Rough figures, taken from calculations and perturbed at random

polar orthorhombic HfO2, Al on the Hf sublattice paired with a single Si atom replacing Hf at nearest-neighbour distance | approximate HSE06 | binding energy of the 0 complex 0.42 eV